Estimates from a network trained on simulations.

ML-r2SCAN meta-GGA run on TaVPd (No. 74), (013) face finished: work function = 4.2 eV
ML-r2SCAN meta-GGA run on AlGaSb2(001)/HfRu interface finished: interface energy = 0.9 J/m²
ML-r2SCAN meta-GGA run on Y3Si2O8Cl (No. 62) finished: hole mass = 4 m_e
an ML model of the study of adsorption in HSE06+D4 (starting from r2SCAN's structures) run on Pu14S41(S2) (No. 2), (001) face finished: adsorption energy of OH by HSE06+D4 = 0.9 eV